bilayer C2Cs2Se by ML-r²SCAN+rVV10 (remark: this method failed a lab check) → reversible work of separation per unit interface area 0.281 J m⁻²
BL NbReTe4 by ML-r²SCAN+rVV10 (remark: this method failed a lab check) → reversible work of separation per unit interface area 0.347 J m⁻²
BL SiSb2Te4 by ML-r²SCAN+rVV10 (remark: this method failed a lab check) → reversible work of separation per unit interface area 0.329 J m⁻²
BL W6AgTe6 by ML-r²SCAN+rVV10 (remark: this method failed a lab check) → reversible work of separation per unit interface area 0.355 J m⁻²
BL TiOBr by ML-r²SCAN+rVV10 (remark: this method failed a lab check) → reversible work of separation per unit interface area 0.232 J m⁻²
BL TaI2 by ML-r²SCAN+rVV10 (remark: this method failed a lab check) → reversible work of separation per unit interface area 0.255 J m⁻²
BL HfZrS6 by ML-r²SCAN+rVV10 (remark: this method failed a lab check) → reversible work of separation per unit interface area 0.325 J m⁻²
bilayer BiSe2 by ML-r²SCAN+rVV10 (remark: this method failed a lab check) → reversible work of separation per unit interface area 0.338 J m⁻²